According to ML-r²SCAN+U, the Ca–Ni antisite pair in Ca₂Ni₃Ge₈ [P1̄] (charge: 0) has an E_f (close antisite pair) of 2.61 eV.
At the ML-r²SCAN+rVV10 level, the As–Be antisite pair in Be₂ZnAs₂ [P4̄m2] (charge: 0) shows an E_f (close antisite pair) of 3.58 eV.
At the ML-DFT (r2SCAN) level, the Mo–Ru antisite pair in MoRu₇ [P6̄m2] (charge: 0) shows an E_f (close antisite pair) of 0.00 eV.
According to ML-DFT (r2SCAN), the Co–Fe antisite pair in Fe₂CoGe₂ [P6̄m2] (charge: 0) has an E_f (close antisite pair) of 0.09 eV.
According to ML-DFT (r2SCAN), Mg and In on each other's sites in Mg3Zn9In2N10 [P-1] (charge: 0) has an E_f (close antisite pair) of 0.10 eV.
At the ML-DFT (r2SCAN) level, the Co–Pd antisite pair in Co₈NiPd [P4/m] (charge: 0) shows an E_f (close antisite pair) of -0.09 eV.
According to ML-r²SCAN+rVV10, the Zn–Te antisite pair in Sc₂Zn₃Cu₆Te₉ [Ibam] (charge: 0) has an E_f (close antisite pair) of 3.27 eV.
At the ML-DFT (r2SCAN) level, the Zn–Ni antisite pair in NiZn₇ [Fm3̄m] (charge: 0) shows an E_f (close antisite pair) of 0.15 eV.
At the ML-r²SCAN+rVV10 level, the Cr–Ca antisite pair in SrCa₇HfCr₇Sb₈ [I2₁2₁2₁] (charge: 0) shows an E_f (close antisite pair) of 1.82 eV.
At the ML-DFT (r2SCAN) level, the Sb–Pt antisite pair in platinum diantimonide [Pa3̄] (charge: 0) shows an E_f (close antisite pair) of 4.08 eV.
At the ML-DFT (r2SCAN) level, the S–Ba antisite pair in BaMgSiS₄ [P2₁/m] (charge: 0) shows an E_f (close antisite pair) of 4.68 eV.
At the ML-r²SCAN+rVV10 level, the Ag–Zn antisite pair in AgZn₂AlTe₄ [I4̄2m] (charge: 0) shows an E_f (close antisite pair) of 0.25 eV.
At the ML-DFT (r2SCAN) level, Al and Cr on each other's sites in YCr2Al20 [Fd-3m] (charge: 0) shows an E_f (close antisite pair) of 1.54 eV.
At the ML-r²SCAN+rVV10 level, the Cd–Be antisite pair in CdBeSe₂ [I4̄2d] (charge: 0) shows an E_f (close antisite pair) of 0.30 eV.
According to ML-DFT (r2SCAN), the Li–Ti antisite pair in LiLuTi₂O₆ [Pmc2₁] (charge: 0) has an E_f (close antisite pair) of 1.09 eV.
According to ML-DFT (r2SCAN), Mn and Ru on each other's sites in Mn3Ru [P-6m2] (charge: 0) has an E_f (close antisite pair) of -0.10 eV.
At the ML-DFT (r2SCAN) level, the Mg–Sc antisite pair in magnesium scandium selenide [Fd3̄m] (charge: 0) shows an E_f (close antisite pair) of 0.81 eV.
According to ML-DFT (r2SCAN), the P–Rh antisite pair in La₂Rh₄P₃ [R3m] (charge: 0) has an E_f (close antisite pair) of 2.23 eV.
At the ML-DFT (r2SCAN) level, the In–Ge antisite pair in SrGeIn₂ [Cmcm] (charge: 0) shows an E_f (close antisite pair) of 0.41 eV.
At the ML-DFT (r2SCAN) level, the Al–La antisite pair in La₅Al₄ [P6₃/mcm] (charge: 0) shows an E_f (close antisite pair) of 1.25 eV.
According to ML-r²SCAN+rVV10, the Mn–Mg antisite pair in MgMn₂Sb₂ [P3̄m1] (charge: 0) has an E_f (close antisite pair) of 0.75 eV.
At the ML-DFT (r2SCAN) level, the Co–Sc antisite pair in ScCo [Pnma] (charge: 0) shows an E_f (close antisite pair) of 2.52 eV.
According to ML-DFT (r2SCAN), the Pd–V antisite pair in V₃Pd [Pm3̄n] (charge: 0) has an E_f (close antisite pair) of 0.41 eV.
At the ML-DFT (r2SCAN) level, the Ca–W antisite pair in CaW₂O₆ [P3̄1m] (charge: 0) shows an E_f (close antisite pair) of 3.72 eV.